| formula | symmetry | case | theory | remark | result |
|---|---|---|---|---|---|
| GaAl₄Sb₅ | Imm2 | interstitial aluminum, in the growth that favours it most | ML-r2SCAN+rVV10 with HSE06 band edges | further charges may be stable | formation energy with Fermi level in mid gap 2.5 eV |
| SrZn₂O₃ | Immm | fluorine interstitial | an ML model of the study of a defect (r2SCAN, against HSE06's band edges) | further charges may be stable | defect's formation energy in mid-gap, under the growth that favours it 1.7 eV |